orthorhombic LaIrSn (Pnma) was studied in ML-r2SCAN, where its ε″ (interband, 3 eV) equals 14.8.